Estimates, from a fitted model

Columns: ML-estimated elastic modulus E [GPa]; ML-estimated modulus of rigidity [GPa]; ML-estimated room-temperature thermal conductivity [W/(m K)]; ML-estimated T_m [K]; ML-estimated formation enthalpy [eV per atom]
Ta0.16Fe0.84, 240 91 15.7 1706 -0.07
Zr4C3Au, 220 87 19.3 2524 -0.93
Ti0.68Ta0.32C, 512 215 35.8 3351 -0.96
Ru2Ga2Al, 230 90 21.6 1563 -0.51
ZrTiMoNiHfC5, 350 144 13.7 2400 -0.62
BaIn7Fe3, 90 33.6 5.0 1070 -0.15
FeAlSb, 130 52 12.2 1293 -0.20
Ta2Ti3H3N2, 280 110 27.5 1856 -0.92
Mn2.69Sn1.31, 100 37.9 7.0 1192 -0.07
Ga2Mo, 200 78 14.8 1484 -0.17
Ta0.33Zn0.1125Hg0.3375Al0.22, 180 70 17.4 1427 -0.10
Ir0.65Zr0.1012Ti0.0088V0.24C, 280 111 10.4 1946 -0.12
Al5Au4, 120 42.0 46.3 1095 -0.38
Ca0.4Ba0.6 (Im-3m), 15 6.2 15.6 954 -0.05
Si2Bi2O7, 110 44.0 2.25 1301 -2.27
BaMg3S4, 80 32.5 2.32 1793 -1.88
Ti0.8Co0.2C (Fm-3m), 410 173 23.9 2617 -0.73
NdAl0.4Co0.6O2.985 (Pnma, orthorhombic), 250 100 3.59 2121 -3.01
Nb6.7Co6.3, 240 83 11.3 1708 -0.17
InCo2, 130 47.1 16.5 1281 0.06
Ag4Fe2Te3O12, 75 28.1 1.14 1032 -1.03
CuCdCrTb3Se7, 74 28.7 0.94 1467 -1.39
Hf0.8Sm0.2C0.967, 360 157 23.2 3592 -0.94
Mn0.7Zr0.3C, 300 121 14.1 2137 -0.32